Machine-learning estimates, not calculations

formula; functional; remark; result
ZnAl2O4 (110)/Mg2Sn (110) junction; surrogate r²SCAN+rVV10; -; work of interfacial separation 1.28 J/m^2
Sn (100)/Fe3Al2Si3 (001) junction; surrogate r²SCAN+rVV10; this method failed a lab check: work of separation; work of interfacial separation 2.25 J/m^2
Ti2C (100)/SmSF (001) junction; surrogate r²SCAN+rVV10; this method failed a lab check: work of separation; work of interfacial separation 1.93 J/m^2
Ta3B2 (110)/TiRe (100) junction; surrogate r²SCAN+rVV10; -; work of interfacial separation 5.88 J/m^2
Fd-3m ZrW2(110) on Pn-3m SiC2N4(110); surrogate r²SCAN+rVV10; this method failed a lab check: work of separation; work of interfacial separation 1.92 J/m^2
HoTl (111)/LaMg2 (111) junction; surrogate r²SCAN+rVV10; -; work of interfacial separation 1.88 J/m^2
MnPt (110)/LaCrO3 (110) junction; surrogate r²SCAN+rVV10; this method failed a lab check: work of separation; work of interfacial separation 1.67 J/m^2
Mo-terminated Mo3Si (110) (A15 structure) covered by CuPd (110); surrogate r²SCAN+rVV10; this method has passed no lab check, and failed one on pairs that react; work of separation (WoS) 4.14 J/m^2
tetragonal MoO2 (101)/TeO3 (0001) junction; surrogate r²SCAN+rVV10; this method failed a lab check: work of separation; work of interfacial separation 3.71 J/m^2
Sn (100)/MoSe2 (0001) junction; surrogate r²SCAN+rVV10; this method failed a lab check: work of separation; work of interfacial separation 0.43 J/m^2
ScGe2 (010)/SiS2 (010) junction; surrogate r²SCAN+rVV10; this method failed a lab check: work of separation; work of interfacial separation 0.73 J/m^2
LaCuO3 (10-14)/Ta3B2 (110) junction; surrogate r²SCAN+rVV10; -; work of interfacial separation 5.81 J/m^2
Nb2Se (001)/KAlF4 (001) junction; surrogate r²SCAN+rVV10; this method failed a lab check: work of separation; work of interfacial separation 0.17 J/m^2
TiIr3 (110)/VIr3 (100) junction; surrogate r²SCAN+rVV10; -; work of interfacial separation 6.01 J/m^2
Pm-3m Ni3Si(110) on Im-3m Li(111); surrogate r²SCAN+rVV10; -; work of interfacial separation 2.72 J/m^2
P42/mnm RuO2(100) on I4/mmm Cs2HgO2(110); surrogate r²SCAN+rVV10; this method failed a lab check: work of separation; work of interfacial separation 0.55 J/m^2
LaRh2 (110)/Nb3Te (110) junction; surrogate r²SCAN+rVV10; -; work of interfacial separation 5.26 J/m^2
TaSi2 (0001) (C40 structure) covered by Hf (0001); surrogate r²SCAN+rVV10; this method has passed no lab check, and failed one on pairs that react; work of separation (WoS) 4.51 J/m^2
YIr2 (100)/MnAs (10-10) junction; surrogate r²SCAN+rVV10; -; work of interfacial separation 2.82 J/m^2
R-3m LiRhO2(0001) on P-4m2 Si3Ge(210) [diamond structure (310)]; surrogate r²SCAN+rVV10; -; work of interfacial separation 1.18 J/m^2
NbTe4 (100)/TiC (100) junction; surrogate r²SCAN+rVV10; -; work of interfacial separation 0.65 J/m^2
I4/mmm TaNi2(001) on P21/m Pt6Si5(001); surrogate r²SCAN+rVV10; -; work of interfacial separation 4.28 J/m^2
PdP2O6 (010)/Rb2P3 (111) junction; surrogate r²SCAN+rVV10; -; work of interfacial separation 1.09 J/m^2
Fd-3m YRh2(111) on I4/mcm Hf2Ge(112); surrogate r²SCAN+rVV10; -; work of interfacial separation 4.65 J/m^2